# ML estimates for possibly hypothetical materials (not first-principles results)

Q: What does ML-r2SCAN give for Ta at infinite dilution in cubic iridium in Fm-3m?
A: The E_sol relative to the pure solute element is -2.35 eV.

Task: estimate the ML-r²SCAN with HSE06's shift result for non-crystalline Ge27S56Sb9Se8 (remark: a learned potential made the glass; this method failed a lab check).
Answer: predicted Tauc gap 2.16 eV

Task: estimate the ML-r²SCAN+rVV10 result for the cubic RbF(100)/tetragonal InPS4(100) interface (remark: this method failed a lab check).
Answer: separation work 0.12 J/m^2

Q: What does ML-DD-RSH-CAM give for a N vacancy in rhombohedral Ag3NSeO3 in R3c (remark: further charges may be stable)?
A: The (+1/0) donor level above the valence band is 1.64 eV.

Task: estimate the ML-HSE06 result for a Li vacancy in tetragonal LiBaAgSiS4 in I-4 (remark: further charges may be stable).
Answer: (0/-1) acceptor level above the valence band 0.18 eV

Q: What does ML-r2SCAN give for rhombohedral YMnGa7Co3Ni2 in R-3m?
A: The predicted electronic band gap is 0.00 eV.

Task: estimate the ML-r²SCAN+rVV10 result for tetragonal YIn2Ca(111) in P4/mmm.
Answer: E_vac − E_F 3.57 eV

Q: What does ML-r2SCAN give for BaCaAu10 in Pmmm?
A: The shear modulus μ is 25.7 GPa.

Q: What does ML-HSE06 with spin–orbit coupling give for the In0.625Ga0.375As0.1875P0.8125/Cd0.375Mg0.625S0.875Se0.125 heterojunction on a (001) GaAs substrate (remark: this method failed a lab check)?
A: The barrier height for holes going from In0.625Ga0.375As0.1875P0.8125 to Cd0.375Mg0.625S0.875Se0.125 is 1.55 eV.

Task: estimate the ML-r2SCAN result for monoclinic Be3TeS2 in Cc.
Answer: r2SCAN high-frequency relative permittivity 5.72

Q: What does ML-r2SCAN give for amorphous Si38Ga34Zn15In13 oxide (remark: a learned potential made the glass)?
A: The static relative permittivity ε_r is 8.6.

Q: What does ML-PBEsol give for tetragonal NaCa2Cr2N2F in I4/mmm?
A: The intrinsic resistivity at 300 K is 26.2 μΩ·cm.